Estimated by a model fitted to DFT

I-4 Zr3Te(100) on P63/mmc Dy(10-10) was studied in ML-estimated r²SCAN+rVV10, where its work per unit area to separate the interface into two free surfaces equals 2.37 J m⁻².